Estimates for ideal, clean interfaces

Task: estimate the ML-predicted r2SCAN+rVV10 result for PtAl(110) (P213)/Be(0001) (P63/mmc).
Answer: work of interfacial separation 3.1 J/m^2

Task: estimate the ML-predicted r2SCAN+rVV10 result for AlGaAs2(112) (P-4m2) [zincblende (110)]/AgI(110) (F-43m).
Answer: work of interfacial separation 0.39 J/m^2

Task: estimate the ML-predicted r2SCAN+rVV10 result for MoSi2(101) (I4/mmm)/Nb3B4(101) (Immm).
Answer: work of interfacial separation 4.4 J/m^2

Q: What does ML-predicted r2SCAN+rVV10 give for AuZn(110) (Pm-3m)/YPd3(100) (Pm-3m)?
A: The work of interfacial separation is 3.15 J/m^2.

Q: What does ML-predicted r2SCAN+rVV10 give for TiO2(100) (P42/mnm)/CuInTe2(110) (I-42d)?
A: The work of interfacial separation is 0.49 J/m^2.

Q: What does ML-predicted r2SCAN+rVV10 give for TmIn3(110) (Pm-3m)/HfW2(110) (Fd-3m)?
A: The work of interfacial separation is 3.37 J/m^2.

Task: estimate the ML-predicted r2SCAN+rVV10 result for Fm-3m VN(100) on Pnma PrScO3(100) (remark: this method failed a lab check: work of separation).
Answer: work of interfacial separation 1.41 J/m^2

Task: estimate the ML-predicted r2SCAN+rVV10 result for CoSi(100) (P213)/HfIr3(100) (Pm-3m).
Answer: work of interfacial separation 4.74 J/m^2

Task: estimate the ML-predicted r2SCAN+rVV10 result for Cmcm CaAg(001) on Pbam Bi2Al4O9(010) (remark: this method failed a lab check: work of separation).
Answer: work of interfacial separation 0.98 J/m^2

Q: What does ML-predicted r2SCAN+rVV10 give for Ni3Sn4(001) (C2/m)/Ba2PdF6(100) (Cmce) (remark: this method failed a lab check: work of separation)?
A: The work of interfacial separation is 0.76 J/m^2.

Task: estimate the ML-predicted r2SCAN+rVV10 result for CsO(011) (Immm)/B6As(01-12) (R-3m).
Answer: work of interfacial separation 0.33 J/m^2

Q: What does ML-predicted r2SCAN+rVV10 give for CaTi2O4(021) (Cmcm)/Ca4P2O(110) (I4/mmm) (remark: this method failed a lab check: work of separation)?
A: The work of interfacial separation is 1.64 J/m^2.

Q: What does ML-predicted r2SCAN+rVV10 give for Sc2C(01-11) (P-3m1)/Mg(0001) (P63/mmc)?
A: The work of interfacial separation is 1.52 J/m^2.

Q: What does ML-predicted r2SCAN+rVV10 give for Fe(110) in contact with lithium niobate-type LiTaO3(10−10) (remark: this method failed a lab check: a work of adhesion's change between two substrates)?
A: The work of separation (WoS) is 1.51 J/m^2.

Task: estimate the ML-predicted r2SCAN+rVV10 result for TaO2(101) (P42/mnm)/CeO2(111) (Fm-3m) (remark: this method failed a lab check: work of separation).
Answer: work of interfacial separation 2.3 J/m^2

Task: estimate the ML-predicted r2SCAN+rVV10 result for CaMg2As2(0001) (P-3m1)/ZnTiO3(0001) (R-3).
Answer: work of interfacial separation 1.48 J/m^2

Task: estimate the ML-predicted r2SCAN+rVV10 result for GaAs(110) (F-43m)/ZnGeAs2(110) (I-42d).
Answer: work of interfacial separation 1.67 J/m^2

Task: estimate the ML-predicted r2SCAN+rVV10 result for YSi(111) (Cmcm)/Ru(10-10) (P63/mmc).
Answer: work of interfacial separation 3.79 J/m^2

Q: What does ML-predicted r2SCAN+rVV10 give for Au(111) in contact with MnP-type NiGe(210) (remark: this method has passed no lab check, and failed one on pairs that react)?
A: The work of separation (WoS) is 2.09 J/m^2.

Task: estimate the ML-predicted r2SCAN+rVV10 result for C2/c LiTa3O8(010) on F-43m ScPdSb(110).
Answer: work of interfacial separation 1.13 J/m^2

Q: What does ML-predicted r2SCAN+rVV10 give for W5Si3(100) (I4/mcm)/TiAl(101) (P4/mmm)?
A: The work of interfacial separation is 3.05 J/m^2.

Q: What does ML-predicted r2SCAN+rVV10 give for Ru7B3(11-20) (P63mc)/IrO2(100) (P42/mnm)?
A: The work of interfacial separation is 3.8 J/m^2.

Task: estimate the ML-predicted r2SCAN+rVV10 result for TiRe(111) (Pm-3m)/MoSe2(0001) (P63/mmc) (remark: this method failed a lab check: work of separation).
Answer: work of interfacial separation 1.56 J/m^2

Task: estimate the ML-predicted r2SCAN+rVV10 result for TiGa3(001) (I4/mmm)/TiSe(10-10) (P63/mmc).
Answer: work of interfacial separation 1.54 J/m^2

Task: estimate the ML-predicted r2SCAN+rVV10 result for PbBr2(001) (Pnma)/Sc2O2S(0001) (P63/mmc).
Answer: work of interfacial separation 0.28 J/m^2

Q: What does ML-predicted r2SCAN+rVV10 give for Na(110) (Im-3m)/Ga2O3(100) (C2/m) (remark: this method failed a lab check: work of separation)?
A: The work of interfacial separation is 0.79 J/m^2.

Task: estimate the ML-predicted r2SCAN+rVV10 result for Cu2SnS3(010) (Cc)/K2Pt(110) (Fm-3m).
Answer: work of interfacial separation 1.23 J/m^2

Task: estimate the ML-predicted r2SCAN+rVV10 result for Na(110) (Im-3m)/TiSi2(001) (Cmcm).
Answer: work of interfacial separation 1.06 J/m^2

Q: What does ML-predicted r2SCAN+rVV10 give for CoSi(110) (P213)/Ti2N(110) (P42/mnm)?
A: The work of interfacial separation is 4.26 J/m^2.

Task: estimate the ML-predicted r2SCAN+rVV10 result for NaErS2(10-14) (R-3m)/La2GeI2(0001) (R-3m).
Answer: work of interfacial separation 0.23 J/m^2

Q: What does ML-predicted r2SCAN+rVV10 give for Hf(10-10) (P63/mmc)/RuAl2(101) (Fddd) (remark: this method failed a lab check: work of separation)?
A: The work of interfacial separation is 3.73 J/m^2.

Q: What does ML-predicted r2SCAN+rVV10 give for Pb2OClF(001) (Cmme)/GeO2(101) (P42/mnm)?
A: The work of interfacial separation is 0.96 J/m^2.